Surrogate-model predictions

{"formula": "cubic In2O3", "case": "Fe_In-Zr_In pair", "xc": "ML-estimated HSE06", "binding energy at E_F = the conduction band's bottom [eV]": 0.51}
{"formula": "zinc-blende ZnS", "case": "Lu_Zn-V_Zn pair", "xc": "surrogate HSE06", "binding energy with pair and constituents neutral [eV]": 3.1}
{"formula": "4H-silicon carbide", "sg": "P6₃mc", "case": "manganese in an interstitial position adjacent to a vanadium substitutional on silicon", "xc": "ML-predicted HSE06", "pairing energy for neutral defects (> 0 is attractive) [eV]": 1.76}
{"formula": "diamond cubic Si", "sg": "Fd-3m", "case": "Cl at an interstitial site in the first coordination shell of the Ni interstitial", "xc": "estimated HSE06", "association energy for Cl_i(+1) + Ni_i(0) → Cl_i–Ni_i(+1) [eV]": 0.27}